Within ML-r2SCAN, rhombohedral La3Pd2Ag7 (R-3m) is found to have a shear modulus of 23.8 GPa.
Within ML-r²SCAN+rVV10, RbNdTe2 (R-3m) is found to have a shear modulus of 17.9 GPa.